Machine-learning estimates:

At the ML-HSE06 + spin-orbit coupling level, the AlP₁₋ₓSbₓ (x = 0.125)/Si₁₋ₓGeₓ (x = 0.6875) heterojunction grown on Si(001) (remark: this method failed a lab check) shows a valence band step from Si₀.₃₁₂₅Ge₀.₆₈₇₅ to AlP₀.₈₇₅Sb₀.₁₂₅ of -0.9 eV.
At the ML-HSE06 + spin-orbit coupling level, the AlAs₁₋ₓPₓ (x = 0.1875)/AlₓGa₁₋ₓAs (x = 0.5) heterojunction grown on GaAs₀.₈₇₅P₀.₁₂₅(001) (remark: this method failed a lab check) shows a valence band step from Al₀.₅Ga₀.₅As to AlAs₀.₈₁₂₅P₀.₁₈₇₅ of -0.4 eV.
According to ML-HSE06 + spin-orbit coupling, the In₀.₁₂₅Al₀.₅Ga₀.₃₇₅As₀.₂₅Sb₀.₇₅/Al₀.₃₁₂₅Ga₀.₆₈₇₅As₀.₇₅Sb₀.₂₅ heterojunction grown on InP(001) (remark: this method failed a lab check) has a valence band step from Al₀.₃₁₂₅Ga₀.₆₈₇₅As₀.₇₅Sb₀.₂₅ to In₀.₁₂₅Al₀.₅Ga₀.₃₇₅As₀.₂₅Sb₀.₇₅ of 0.3 eV.
According to ML-HSE06 + spin-orbit coupling, the InAs₁₋ₓPₓ (x = 0.875)/In₀.₁₂₅Al₀.₈₇₅As₀.₅Sb₀.₅ heterojunction grown on AlP₀.₀₆₂₅Sb₀.₉₃₇₅(001) (remark: this method failed a lab check) has a valence band step from In₀.₁₂₅Al₀.₈₇₅As₀.₅Sb₀.₅ to InAs₀.₁₂₅P₀.₈₇₅ of -0.2 eV.
According to ML-HSE06 + spin-orbit coupling, the AlₓGa₁₋ₓP (x = 0.625)/InₓAl₁₋ₓSb (x = 0.75) heterojunction grown on GaP(001) (remark: this method failed a lab check) has a valence band step from In₀.₇₅Al₀.₂₅Sb to Al₀.₆₂₅Ga₀.₃₇₅P of -2.1 eV.
According to ML-HSE06 + spin-orbit coupling, the GaAs₁₋ₓSbₓ (x = 0.75)/GaAs heterojunction grown on GaAs(110) (remark: this method failed a lab check) has a valence band step from GaAs to GaAs₀.₂₅Sb₀.₇₅ of 1.0 eV.
According to ML-HSE06 + spin-orbit coupling, the CdSe₁₋ₓTeₓ (x = 0.625)/HgTe heterojunction grown on CdTe(001) (remark: this method failed a lab check) has a valence band step from HgTe to CdSe₀.₃₇₅Te₀.₆₂₅ of -0.5 eV.
At the ML-HSE06 + spin-orbit coupling level, the In₀.₂₅Al₀.₇₅As₀.₃₇₅Sb₀.₆₂₅/InₓAl₁₋ₓAs (x = 0.625) heterojunction grown on GaSb(001) (remark: this method failed a lab check) shows a valence band step from In₀.₆₂₅Al₀.₃₇₅As to In₀.₂₅Al₀.₇₅As₀.₃₇₅Sb₀.₆₂₅ of 0.2 eV.
At the ML-HSE06 + spin-orbit coupling level, CdTe/Hg0.375Cd0.625S0.25Te0.75 on CdTe(001) (remark: this method failed a lab check) shows a valence band step from Hg₀.₃₇₅Cd₀.₆₂₅S₀.₂₅Te₀.₇₅ to CdTe of -0.1 eV.
According to ML-HSE06 + spin-orbit coupling, the InP/InₓAl₁₋ₓAs (x = 0.5625) heterojunction grown on GaSb(001) (remark: this method failed a lab check) has a valence band step from In₀.₅₆₂₅Al₀.₄₃₇₅As to InP of -0.2 eV.
According to ML-HSE06 + spin-orbit coupling, the AlSb/In₀.₂₅Al₀.₇₅As₀.₃₁₂₅Sb₀.₆₈₇₅ heterojunction grown on InAs(001) (remark: this method failed a lab check) has a valence band step from In₀.₂₅Al₀.₇₅As₀.₃₁₂₅Sb₀.₆₈₇₅ to AlSb of 0.1 eV.
According to ML-HSE06 + spin-orbit coupling, the InₓGa₁₋ₓP (x = 0.4375)/InₓAl₁₋ₓP (x = 0.125) heterojunction grown on GaAs(001) (remark: this method failed a lab check) has a valence band step from In₀.₁₂₅Al₀.₈₇₅P to In₀.₄₃₇₅Ga₀.₅₆₂₅P of 0.4 eV.